Estimated by a model fitted to DFT

We ran ML-predicted r²SCAN+rVV10 on PtSi(011)/Sr4As2O(110) (remark: this method failed a lab check: work of separation) and found that its interfacial work of separation is 1.2 J m⁻². When PtGe2(101)/TiO(20-1) is calculated with ML-predicted r²SCAN+rVV10, the interfacial work of separation is 2.4 J m⁻². We ran ML-predicted r²SCAN+rVV10 on Hf(0001)/Ba5Nb4O15(0001) (remark: this method failed a lab check: work of separation) and found that its interfacial work of separation is 1.8 J m⁻². We ran ML-predicted r²SCAN+rVV10 on Sb2Te(0001)/YTaO4(010) (remark: this method failed a lab check: work of separation) and found that its interfacial work of separation is 0.3 J m⁻². When Co2MnGa(110)/AlAs(110) is calculated with ML-predicted r²SCAN+rVV10 (remark: this method failed a lab check: work of separation), the interfacial work of separation is 2.3 J m⁻². When Fm-3m Rb2PbCl6(110) on Cmcm CaPtO3(110) is calculated with ML-predicted r²SCAN+rVV10, the interfacial work of separation is 1.1 J m⁻². When HfSi(001)/Zr2Se(110) is calculated with ML-predicted r²SCAN+rVV10, the interfacial work of separation is 3.3 J m⁻². We ran ML-predicted r²SCAN+rVV10 on LuMg(100)/Fe3O4(100) and found that its interfacial work of separation is 3.4 J m⁻². When CuInSe2(110)/ferroelectric orthorhombic HfO2(110) is calculated with ML-predicted r²SCAN+rVV10, the interfacial work of separation is 0.8 J m⁻². When VP(10-10)/NaScO2(10-14) is calculated with ML-predicted r²SCAN+rVV10 (remark: this method failed a lab check: work of separation), the interfacial work of separation is 0.5 J m⁻². We ran ML-predicted r²SCAN+rVV10 on MgAg(110)/AlN(10-10) (remark: this method failed a lab check: work of separation) and found that its interfacial work of separation is 1.6 J m⁻². We ran ML-predicted r²SCAN+rVV10 on InGaO3(10-12)/Sr4As2O(001) and found that its interfacial work of separation is 1.1 J m⁻².